{"formula": "junction between BaSnO3 and BaTi0.25Ge0.75O3, strained to SrSnO3 (001)", "xc": "an ML model of a dielectric-dependent hybrid + SOC", "remark": "this method failed a lab check", "band offset VBM(BaSnO3) − VBM(BaTi0.25Ge0.75O3) [eV]": -0.8}